Estimates, from a fitted model

Each compound, then its ML-estimated elastic stiffness c_33 [GPa]
TlIn₂ = 54
Zr₀.₉₄Sc₀.₀₆O₁.₉₈₀₄ [P4₂/nmc] = 286
Pr0.94Nd0.06 = 56
MnAsIr = 238
YbAsS₄ = 61
ZnF₄ [I4₁/a] = 56
F₂ = 11.0
Ba₆Ti₃Tl₄S₁₄ = 67
Dy₂ScAl₄Ge₂ = 170
Cr₀.₃₉V₀.₆₁O₂ [P4₂/mnm] = 315
K₀.₃₅Na₀.₆₅NdO₂ = 124
AlS = 38.1
H₆GeO₄(SO₄) = 54
SiBe₂In₄Se₄S₆ = 69
Mg₀.₀₅₄₃Zn₀.₀₀₁₇Hf₀.₀₅₆Al₀.₈₈₈N = 334
Zr₀.₉Ce₀.₁O₂ [P4₂/nmc] = 262
K₀.₂₅Na₀.₇₅LiSO₄ = 88
Mo₅GeC₂ = 407
Cr5Ga3 = 213
Er₀.₈Mn₁.₂O₃ = 279
C₃Sb₄ = 44.8
SrScSi₄N₇ = 359
vanadium digermanide = 332
La₂Au₅Cl₂₁ = 23.5
Si₂.₁Ge₀.₉N₄ = 487
Bi₀.₉₅N₀.₀₅ = 45.5
Dy₀.₉₅Pr₀.₀₅ = 75
Rh₂TeS₆ = 131
Ti₀.₆₃Al₁.₃₇ = 210
Mg0.98Ni0.02O2H2 [P-3m1] = 49.8
Mn₃Ta₆O₁₁ = 318